Task: estimate the ML-r2SCAN+rVV10 result for Te$_{12}$Mo$_{2}$Ir (space group C2/m) (remark: without LO-TO splitting).
Answer: highest zone-center phonon 229 cm-1

Task: estimate the ML-r2SCAN+U result for YAsTi$_{2}$O$_{7}$ (space group Cmme) (remark: without LO-TO splitting).
Answer: highest zone-center phonon 863 cm-1

Task: estimate the ML-r2SCAN+U result for Ti$_{6}$Cr$_{2}$O$_{15}$ (space group P$\bar{3}$1c) (remark: without LO-TO splitting).
Answer: highest zone-center phonon 800 cm-1

Task: estimate the ML-DFT (r2SCAN) result for Ca$_{2}$Ba$_{4}$Ge$_{3}$O$_{12}$ (space group P2$_{1}$/c) (remark: without LO-TO splitting).
Answer: highest zone-center phonon 810 cm-1

Task: estimate the ML-DFT (r2SCAN) result for LaSrCdSbO$_{6}$ (space group P$\bar{1}$) (remark: without LO-TO splitting).
Answer: highest zone-center phonon 687 cm-1

Q: What does ML-DFT (r2SCAN) give for Li3V4W3S14 (space group R3) (remark: without LO-TO splitting)?
A: The highest zone-center phonon is 437 cm-1.

Task: estimate the ML-r2SCAN+rVV10 result for PbTeF (space group C2/m) (remark: without LO-TO splitting).
Answer: highest zone-center phonon 266 cm-1

Q: What does ML-DFT (r2SCAN) give for WBi$_{17}$Y$_{6}$O$_{36}$ (space group P1) (remark: without LO-TO splitting)?
A: The highest zone-center phonon is 677 cm-1.

Task: estimate the ML-r2SCAN+rVV10 result for Mg$_{9}$Ge$_{2}$Se$_{11}$S$_{2}$ (space group P2$_{1}$) (remark: without LO-TO splitting).
Answer: highest zone-center phonon 370 cm-1

Q: What does ML-DFT (r2SCAN) give for Sc$_{4}$PdGe$_{3}$O$_{14}$ (space group R$\bar{3}$m) (remark: without LO-TO splitting)?
A: The highest zone-center phonon is 789 cm-1.

Task: estimate the ML-r2SCAN+rVV10 result for SnMnSe$_{3}$ (space group P2$_{1}$/m) (remark: without LO-TO splitting).
Answer: highest zone-center phonon 233 cm-1

Task: estimate the ML-DFT (r2SCAN) result for SrP$_{2}$S$_{6}$ (space group P2$_{1}$/c) (remark: without LO-TO splitting).
Answer: highest zone-center phonon 632 cm-1

Task: estimate the ML-DFT (r2SCAN) result for VHfFe$_{2}$ (space group Fm$\bar{3}$m) (remark: without LO-TO splitting).
Answer: highest zone-center phonon 240 cm-1

Q: What does ML-DFT (r2SCAN) give for CaGe2F6 (space group C2/c) (remark: without LO-TO splitting)?
A: The highest zone-center phonon is 561 cm-1.

Q: What does ML-DFT (r2SCAN) give for InAu2Co (space group Fm-3m) (remark: without LO-TO splitting)?
A: The highest zone-center phonon is 167 cm-1.

Q: What does ML-DFT (r2SCAN) give for RhAlSe$_{3}$ (space group Pnma) (remark: without LO-TO splitting)?
A: The highest zone-center phonon is 396 cm-1.